formula, functional, remark, formation energy [eV atom⁻¹]
amorphous Ga81Sn19 oxide, ML-r²SCAN+rVV10, a learned potential made the glass, -1.94